* Al(111) on BaO-ended BaSnO3(001) (cubic perovskite structure): ML-r²SCAN+rVV10 (remark: this method failed a lab check) work of separation 0.81 J/m^2
* amorphous Zr38La38W24 oxynitride with 40% N: ML-r²SCAN (remark: a learned potential made the glass) total dielectric constant (electronic + ionic) 24.2
* V4AgC2S (space group Pm): ML-r²SCAN modulus of rigidity 87 GPa
* monoclinic Sc$_2$Cr$_2$CoSi$_3$Ge (space group Cm): ML-r²SCAN formation energy per atom -0.55 eV atom⁻¹
* amorphous Y$_{0.7}$La$_{0.3}$O$_{0.91}$N$_{0.39}$/4H-SiC interface: ML-r²SCAN with hybrid band edges (remark: a learned potential made the glass; this method failed a lab check) conduction band offset (Y$_{0.7}$La$_{0.3}$O$_{0.91}$N$_{0.39}$ minus 4H-SiC) -0.37 eV
* Co(0001) on MgAl2O4(001) (spinel structure): ML-r²SCAN+rVV10 with HSE06 band edges electron barrier height 3.30 eV
* monoclinic MnPO$_4$ (space group P2$_1$/c): ML-r²SCAN+U and HSE06 high-frequency dielectric constant 3.46
* rhombohedral Ba$_2$Sr$_3$Ca$_3$ (space group R32): ML-r²SCAN intraband plasma frequency 1.60 eV
* tetragonal InGeO(101) surface (space group P4/nmm): ML-r²SCAN E$_{ads}$(Cl) from r2SCAN -1.08 eV
* orthorhombic Cs$_2$RbVOF$_5$ (space group Pnma): ML-HSE predicted band gap 4.16 eV
* CaMg$_2$N$_2$(0001)/BaZrN$_2$(001) interface: ML-r²SCAN+rVV10 with HSE06 band edges valence band lineup (CaMg$_2$N$_2$ measured from BaZrN$_2$) 0.41 eV
* R-3 Y6WO12(11-20) on P41212 MgAs4(100): ML-r²SCAN+rVV10 with HSE06 band edges valence band lineup (Y$_6$WO$_{12}$ measured from MgAs$_4$) -2.39 eV